## Al1 Fe2 In3 Te12 Zn2 [Cmcm]
ML-r²SCAN+rVV10 results
electron effective mass m*: 2.18 m_0

## TaAs [I41md], neutral Ta vacancy, Ta-rich
ML-DFT-r2SCAN results
E<sub>f</sub>: 3.17 eV

## As1 Ga4 P3 [Amm2], interstitial As diffusion, ion charge: 3, path: the easiest
ML-r²SCAN on a learned potential's paths results
migration energy: 0.77 eV

## As1 Ge2 P3 Sn2 [C2]
ML-DFT-r2SCAN results
Tr(κ<sub>L</sub>)/3 of the isotopically pure material at 300 K (BTE, r2SCAN functional): 18.2 W m⁻¹ K⁻¹

## As4 Hg1 In4 Se1 [R3m], Li dopant on a Hg site
ML-r²SCAN+rVV10 with HSE06 band edges results
remark: further charges may be stable
(0/-1) thermodynamic transition level above the valence band edge: 0.01 eV

## a-HfO<sub>2</sub>-SiO<sub>2</sub>-La<sub>2</sub>O<sub>3</sub> (molar ratio 49.2:43.9:7)
ML-r²SCAN+rVV10 results
remark: a learned potential made the glass
modulus of elasticity in tension: 96 GPa

## Sc2Ga2Al [Fdd2]
ML-DFT-r2SCAN results
ΔE<sub>f</sub>: -0.61 eV per atom

## Bi(0001)/rock salt-structured SrO(110) interface
ML-r²SCAN+rVV10 with HSE06 band edges results
electron barrier height: 1.74 eV

## KDy2CuS4 [Cmcm], at 300 K
ML-DFT-r2SCAN results
k<sub>L</sub> (no isotope scattering): 2.97 W m⁻¹ K⁻¹

## In<sub>0.0625</sub>Ga<sub>0.9375</sub>As<sub>0.8125</sub>Sb<sub>0.1875</sub>–GaAs<sub>0.4375</sub>P<sub>0.1875</sub>Sb<sub>0.375</sub> heterointerface, pseudomorphic on InP(110)
ML-HSE06+SOC results
remark: this method failed a lab check
conduction band step from In<sub>0.0625</sub>Ga<sub>0.9375</sub>As<sub>0.8125</sub>Sb<sub>0.1875</sub> to GaAs<sub>0.4375</sub>P<sub>0.1875</sub>Sb<sub>0.375</sub>: 0.24 eV

## GaF<sub>2</sub> (gallium fluoride) [P2<sub>1</sub>/c]
ML-DFT-r2SCAN results
bulk modulus B<sub>0</sub>: 38.8 GPa

## Mo1 Pt2 Ru3 Tb2 Te1 [Cm]
ML-DFT-r2SCAN results
remark: 4f levels left out
predicted energy band gap: 0.00 eV

## a-Te<sub>89</sub>As<sub>11</sub>
ML-DFT-HSE06 results
remark: a learned potential made the glass
predicted E<sub>g</sub> (without band tails): 1.12 eV

## Au [Fm-3m], single nitrogen impurity atom
ML-DFT-r2SCAN results
solution energy relative to the elemental solute: 3.07 eV

## CdSnTe<sub>2</sub> (cadmium tin telluride) [P3m1]
ML-r²SCAN and r²SCAN+rVV10 results
low-frequency dielectric constant: 33.3

## As2 Ca10 Se7 [Pnnm]
ML-DFT-HSE06 results
predicted energy band gap: 1.75 eV